Estimates, from a fitted model

# ML-estimated C_11 [GPa]; ML-estimated thermal conductivity [W/(cm K)]; ML-estimated ΔH_f [eV/atom]
YbGe1.9Al0.1 (P6/mmm) = 121 0.10 -0.62
CdTmB2Rh2 = 285 0.20 -0.62
Pb0.9Ba0.1O1.968 = 161 0.041 -1.1
ZnRu = 274 0.51 -0.07
Sr0.98Mn0.02H2O2 = 88 0.064 -2.0
Zr0.53Sc0.47O1.9174 = 349 0.027 -3.8
Ca3Ge2 = 88 0.017 -0.68
Ag0.99Au0.01 (Fm-3m, no. 225) = 124 4.2 0.00
Ag2ErLiO8V2 = 134 0.013 -2.3
V0.6Ni0.4 = 277 0.12 -0.16
Cs2AgBiBr0.3Cl5.7 = 43.1 0.0037 -1.5
Ca2.99Ba0.01Fe1.94Al0.06Sn3O12 = 245 0.048 -2.4
Sr3NiSb2O9 = 225 0.027 -2.4
Al2InSb3 = 90 0.073 -0.22
Ba5P2S10 = 64 0.011 -1.7
HCl0.96Br0.04 = 8.2 0.017 -0.63
Sn0.04Si0.96 = 149 0.36 -0.02
Ga3Br (I4/mmm, no. 139) = 57 0.11 -0.40